To the reader: each result here is what a machine-learned model estimates the named functional would give, not a calculation or measurement. Some random noise has been added.

The predicted complex binding energy for neutral defects (positive means attraction) for a complex of a phosphorus-on-selenium substitution and a carbon-on-selenium substitution in cubic ZnSe, using estimated HSE06 hybrid DFT, is 0.26 eV.
For a system consisting of a H–O defect pair ($\mathrm{H_{O}}$–$\mathrm{O_{i}}$) in rutile titania (P4$_2$/mnm), the estimated HSE06 hybrid DFT binding energy (positive if they attract) (between neutral defects) is 4.1 eV.
As for a bromine–molybdenum defect pair (Br_O–Mo_i) in monoclinic gallium oxide, the binding energy E_b for neutral pair from neutral constituents (positive if bound) with estimated HSE06 hybrid DFT comes out at -1.4 eV.
Within the estimated HSE06 hybrid DFT approximation, the binding energy (positive if they attract) (between neutral defects) for Cl$_\text{O}$–N$_\text{O}$ in anatase (TiO$_2$) takes the value about 2.3 eV.
The short answer is that the estimated HSE06 hybrid DFT complex binding energy (neutral pair from neutral constituents, positive means attraction) for a vacancy of Ti next to interstitial O in tetragonal SrTiO3 (I4/mcm) is 1.9 eV.
Evaluating the binding energy for neutral pair from neutral constituents (positive if bound) for the Si_Ga-Co_In associate in CuAu-I ordered InGaAs2 (#115, chemically ordered alloy) with estimated HSE06 hybrid DFT gives 0.7 eV.
With the estimated HSE06 hybrid DFT functional, the E_bind for neutral pair from neutral constituents (energy released on pairing) for gold in an interstitial position complexed with aluminum at the titanium position in anatase O2Ti (I41/amd, tetragonal) works out to 1.21 eV.
For a hafnium atom occupying an yttrium lattice site next to a phosphorus atom occupying an oxygen lattice site in cubic Y2O3, we find the estimated HSE06 hybrid DFT pairing energy (neutral defects, > 0 is attractive) to be 3.68 eV.
Method: estimated HSE06 hybrid DFT; property: complex binding energy for neutral pair from neutral constituents (positive if bound); structure: the complex formed by the Mn interstitial and the Pd interstitial in beta-Si3N4; value: 1.6 eV.
In the case of the (Be$_\text{Si}$–C$_\text{Si}$) defect complex in β-silicon nitride, the pairing energy (neutral defects, > 0 is attractive) from estimated HSE06 hybrid DFT is 0.97 eV.
Question: For a pair of adjacent defects in MoS2 monolayer comprising a single Sb atom replacing S and the Ag adatom (remark: all defects neutral), what is the pairwise binding energy in estimated HSE06 hybrid DFT? Answer: 1.3 eV.
The estimated HSE06 hybrid DFT functional places the binding energy (positive means attraction) for neutral defects for substitutional Pd on the Sr site next to B in an interstitial position in tetragonal SrTiO₃ (I4/mcm) at 2.7 eV.
The association energy (positive if bound) for neutral defects for Au on Hf's site next to Si on O's site in HfZrO4 (Pc, an ordered alloy), according to estimated HSE06 hybrid DFT, is 4.2 eV.
For the complex binding energy (neutral pair from neutral constituents, positive means attraction) of a vanadium-for-Cd substitution complexed with a Te vacancy defect in CdTe (cadmium telluride), estimated HSE06 hybrid DFT yields 0.3 eV.
Based on estimated HSE06 hybrid DFT, the binding energy (positive if they attract) (between neutral defects) for As on Sb's site next to C on Sb's site in zinc-blende GaSb (F-43m) is estimated at 0.07 eV.
Our estimated HSE06 hybrid DFT estimate of the complex binding energy for neutral defects (> 0 is attractive) for a nearest-neighbor C_Al–C_i pair in rhombohedral lanthanum aluminium oxide (R-3c) is about 5.84 eV.
